Estimated by a model fitted to DFT

{"formula": "tetragonal Nb4O5(100) deposited on tetragonal InGaP2(112) [zincblende (110)]", "xc": "ML-r2SCAN+rVV10", "remark": "this method failed a lab check: work of separation", "work of separation [J/m²]": 2.32}
{"formula": "CuZn(110) on Nb2O5(110) (B-type pentoxide structure)", "xc": "ML-r2SCAN+rVV10", "remark": "this method failed a lab check: a work of adhesion's change between two substrates", "work of separation [J/m²]": 0.88}
{"formula": "I-42d ZnGeP2(110) on Fm-3m Cs2TeCl6(110)", "xc": "ML-r2SCAN+rVV10", "work of separation [J/m²]": 0.35}
{"formula": "Hf(0001) on TiB(210) (FeB structure)", "xc": "ML-r2SCAN+rVV10", "remark": "this method has passed no lab check, and failed one on pairs that react", "work of separation [J/m²]": 3.94}
{"formula": "monoclinic Co2Al9(001) deposited on cubic TiN(100)", "xc": "ML-r2SCAN+rVV10", "work of separation [J/m²]": 1.97}
{"formula": "tetragonal Ni2B(110) deposited on cubic BP(110)", "xc": "ML-r2SCAN+rVV10", "remark": "this method failed a lab check: work of separation", "work of separation [J/m²]": 3.11}
{"formula": "trigonal Ti2O(10-10) deposited on zircon-type ZrSiO4(110)", "xc": "ML-r2SCAN+rVV10", "remark": "this method failed a lab check: work of separation", "work of separation [J/m²]": 2.66}
{"formula": "Pnma Cr3C2(101) on Fm-3m La(111)", "xc": "ML-r2SCAN+rVV10", "work of separation [J/m²]": 3.3}